Estimated by a model fitted to DFT

Sr(001) coating on tetragonal zirconia-structured ZrO₂(101) by surrogate r2SCAN+rVV10 (remark: this method failed a lab check: a work of adhesion's change between two substrates) -> work of separation W_sep 0.8 J m-2
PdHg(101)/LaAsTe(001) interface by surrogate r2SCAN+rVV10 (remark: this method failed a lab check: work of separation) -> work of separation W_sep 1.2 J m-2